Estimated by a model fitted to DFT

{"formula": "ferroelectric orthorhombic hafnium oxide", "case": "complex formed by the F interstitial and O-site C", "xc": "ML-predicted HSE", "binding energy (positive if they attract) (Fermi level at mid-gap) [eV]": 1.8}
{"formula": "rutile titanium dioxide", "sg": "P42/mnm, no. 136", "case": "Cu hopping between interstitial positions, 3+ charge state", "xc": "ML-r²SCAN", "migration barrier [eV]": 0.44}
{"formula": "monoclinic zirconia", "sg": "P21/c, no. 14", "case": "complex formed by Zr-site In and Zr-site B", "xc": "ML-estimated HSE", "binding energy (positive if they attract) (Fermi level at the host's own trapped hole's level) [eV]": 0.83}
{"formula": "4H-SiC", "sg": "P63mc", "case": "Cl on C's site next to Cl on C's site", "xc": "ML-predicted HSE", "remark": "shallow levels aren't counted", "transition level below conduction band (0/-1) [eV]": 0.09}
{"formula": "corundum (alumina)", "case": "complex formed by Al-site Ca and Al-site Ba", "xc": "ML-estimated HSE", "remark": "shallow levels aren't counted", "transition level below conduction band (+1/0) [eV]": 7.13}
{"formula": "beta-gallium oxide", "sg": "C2/m, no. 12", "case": "complex formed by the Fe interstitial and Ga-site Hf", "xc": "ML-HSE", "binding energy (positive if they attract) (Hf_Ga(+1) + Fe_i(0) → Hf_Ga–Fe_i(+1)) [eV]": 0.1}
{"formula": "alpha-quartz GeO2", "sg": "P3121", "case": "Y on Ge's site next to interstitial vanadium (V, which isn't a vacancy)", "xc": "ML-estimated HSE", "binding energy (positive if they attract) (between neutral defects) [eV]": 4.34}
{"formula": "hexagonal lanthanum oxide", "sg": "P-3m1, no. 164", "case": "vacancy-assisted diffusion of substitutional Se on O sites, neutral charge state", "xc": "ML-r²SCAN", "migration barrier [eV]": 2.83}
{"formula": "alpha-quartz silica", "sg": "P3221, no. 154", "case": "complex formed by Si-site Na and O-site C", "xc": "estimated HSE", "binding energy (positive if they attract) (C_O(0) + Na_Si(-1) → C_O–Na_Si(-1)) [eV]": 5.03}
{"formula": "hexagonal boron nitride", "case": "complex formed by B-site Ti and B-site La", "xc": "estimated HSE", "remark": "shallow levels aren't counted", "transition level below conduction band (0/-1) [eV]": 1.1}
{"formula": "zinc-blende gallium phosphide", "case": "complex formed by Ga-site Ti and Ga-site Ta", "xc": "estimated HSE", "binding energy (positive if they attract) (between neutral defects) [eV]": 0.27}